Compound, Method, Unrelaxed work of separation [J/m²]
1L SnO contacted by Mg(101̄0), ML-r²SCAN+rVV10, 0.37
1L PbI₂ contacted by HfTe₂, ML-r²SCAN+rVV10, 0.20
1L BiOBr contacted by PtTe, ML-r²SCAN+rVV10, 0.24
monolayer GaTe on CoSi2(111), ML-r²SCAN+rVV10, 0.33
1L PbI₂ contacted by Ru(101̄0), ML-r²SCAN+rVV10, 1.03
1L SnO contacted by Cu(100), ML-r²SCAN+rVV10, 1.24
monolayer WSSe (Se side down) on Ni(110), ML-r²SCAN+rVV10, 1.23
1L BiOI contacted by Pd(111), ML-r²SCAN+rVV10, 0.88
monolayer SnS2 on Ag(110), ML-r²SCAN+rVV10, 0.93
monolayer BiOCl on Tl(0001), ML-r²SCAN+rVV10, 0.33
1L HfS₂ contacted by Pb(110), ML-r²SCAN+rVV10, 0.48
monolayer HfSe2 on Pt(100), ML-r²SCAN+rVV10, 1.46
1L GaTe contacted by ZrSiSe, ML-r²SCAN+rVV10, 0.28
1L PdSe₂ contacted by Ni(110), ML-r²SCAN+rVV10, 3.14
1L SnO contacted by Y(0001), ML-r²SCAN+rVV10, 1.35
1L InSe contacted by Ta₂Se, ML-r²SCAN+rVV10, 0.30
1L GaSe contacted by TiSe₂, ML-r²SCAN+rVV10, 0.25
1L GaSe contacted by PdTe₂, ML-r²SCAN+rVV10, 0.25
1L BiOI contacted by Ag(100), ML-r²SCAN+rVV10, 0.50
1L Sb₂Te₃ contacted by TiC(100), ML-r²SCAN+rVV10, 0.48
1L ZrS₂ contacted by RuAl(110), ML-r²SCAN+rVV10, 1.99
monolayer SnS on NbN(100), ML-r²SCAN+rVV10, 1.60
1L SnSe contacted by Co(0001), ML-r²SCAN+rVV10, 2.30
1L antimonene contacted by Ni(100), ML-r²SCAN+rVV10, 1.97